Neural-network predictions for possibly hypothetical materials (not simulated directly):

| Formula | Space group | Functional | Predicted E_gap [eV] |
|---|---|---|---|
| Mn5S3Se16 | Cm, No. 8 | ML-HSE06 | 0.00 |
| Ga2Ni4SnS3 | P21/c, No. 14 | ML-HSE06 | 0.00 |
| Bi2GeTe4 | R3m, No. 160 | ML-GW (G₀W₀@r²SCAN) | 0.65 |
| Ca3PNO8 | Pm, No. 6 | ML-DD-RSH-CAM with spin-orbit coupling | 7.53 |